Rough figures, taken from calculations and perturbed at random.

Question: For migration of the silver interstitial in Si2N2O (Cmc2_1, no. 36, orthorhombic, neutral, unpaired electrons: 1), what is the migration energy barrier along the [0 0 1] direction in approximate r²SCAN? Answer: about 1.1 eV.
For the beryllium–vacancy pair moving on the gallium sublattice in GaAs (F-43m, no. 216, zinc-blende, -4 charge state) (remark: The guest and the vacancy have formal charges of one sign, so they may repel, and be kept together only by the definition), we find the approximate r²SCAN three-dimensional migration energy to be 2.48 eV.
The approximate r²SCAN data give the three-dimensional migration energy for migration of the arsenic interstitial in LaAlO3 (R-3c, no. 167, rhombohedral, -1 charge state) (remark: r2SCAN's barrier changed by -0.35 eV from the smaller supercell to the larger, so it may not be converged in the cell's size) as about 1.0 eV.
System: the tin–vacancy pair moving on the hafnium sublattice in HfO2 (P2_1/c, no. 14, monoclinic, -4 charge state); functional: approximate HSE; migration energy barrier along the [0 0 1] direction: 2.38 eV.
Approximate HSE three-dimensional migration energy for the scandium–vacancy pair moving on the gallium sublattice in GaP (F-43m, no. 216, zinc-blende, -3 charge state): 2.4 eV.
The approximate HSE three-dimensional migration energy for migration of the nitrogen interstitial in GaSb (F-43m, no. 216, zinc-blende, neutral, unpaired electrons: 1) (remark: The search reached its limit of time before it had tried every likely hop, so a lower path is likelier than usual; The final single points moved r2SCAN's barrier by +0.23 eV, so it depends on the k-points, or on which electronic state a run finds) is 1.1 eV.
When Br migration by the interstitial mechanism in BeO (P63mc, wurtzite, charge +1) is treated with approximate HSE, the Em in the (0 0 1) plane is 1.74 eV.
Within the approximate r²SCAN approximation, the three-dimensional migration energy for the tellurium–vacancy pair moving on the arsenic sublattice in GaAs (F-43m, no. 216, zinc-blende, +2 charge state) (remark: The guest and the vacancy have formal charges of one sign, so they may repel, and be kept together only by the definition; The lowest form's or the saddle's largest moves, in the smaller cell and then in HSE06, add up to over 0.8 Å, so HSE06's value is less sure) takes the value 2.86 eV.
The approximate HSE value of the three-dimensional migration energy for migration of the silicon interstitial in CdTe (F-43m, no. 216, zinc-blende, neutral) is 0.3 eV.
Result for Co migration by the vacancy mechanism in TiN (Fm-3m, rock-salt, on Ti's site, paired with a vacancy of Ti) (remark: The lowest form has the vacancy as far from the guest as the definition allows, so they may repel, and be kept together only by the definition), approximate r²SCAN level, three-dimensional migration energy: about 3.0 eV.
The three-dimensional migration energy obtained with approximate r²SCAN for the germanium–vacancy pair moving on the rhodium sublattice in Rh (Fm-3m, no. 225, fcc) is about 1.47 eV.
Our approximate r²SCAN estimate of the migration energy barrier along the [1 0 0] direction for Ar migration by the interstitial mechanism in HfO2 (Pca21, polar orthorhombic, charge 0) is 1.55 eV.
According to approximate r²SCAN, the three-dimensional migration energy for migration of the manganese interstitial in SrTiO3 (I4/mcm, no. 140, tetragonal, +3 charge state, unpaired electrons: 4) equals 1.8 eV.
Note on Na migration by the vacancy mechanism in ZnS (F-43m, zinc-blende, on Zn's site, paired with a vacancy of Zn, charge -3) (remark: The guest and the vacancy have formal charges of one sign, so they may repel, and be kept together only by the definition; In r2SCAN a form with the empty site further from the guest, or the host further rearranged, lies up to 0.3 eV below the lowest compact form; The r2SCAN search in 216 sites also met a path whose top is at only about 0.9 eV): three-dimensional migration energy with approximate r²SCAN is about 1.37 eV.
